Estimated by a model fitted to DFT

ML-r2SCAN+rVV10 predicts that P4/mmm NbRu(110) on Fm-3m Rh(100) has a work of separation W$_{sep}$ of 6.13 J/m². ML-r2SCAN+rVV10 gives Cmc21 WP2(021) on Pm-3m HoHg(100) a work of separation W$_{sep}$ of 3.46 J/m². ML-r2SCAN+rVV10 gives Fm-3m Al(111) on Im-3m Na(100) a work of separation W$_{sep}$ of 0.81 J/m². ML-r2SCAN+rVV10 predicts that Au (111) covered by TaRu (110) has a work of separation W$_{sep}$ of 3.46 J/m². ML-r2SCAN+rVV10 gives Cr$_3$Si (100) covered by AuZn (110) a work of separation W$_{sep}$ of 3.03 J/m². ML-r2SCAN+rVV10 gives P63/mmc Os(10-10) on P63mc InN(11-20) (remark: this method failed a lab check: work of separation) a work of separation W$_{sep}$ of 3.43 J/m². ML-r2SCAN+rVV10 predicts that ZrTe$_2$ (0001) covered by Pd$_7$Se$_4$ (010) has a work of separation W$_{sep}$ of 0.97 J/m². ML-r2SCAN+rVV10 gives trigonal La$_2$O$_3$ (0001) covered by BiPO$_4$ (10-10) a work of separation W$_{sep}$ of 1.14 J/m².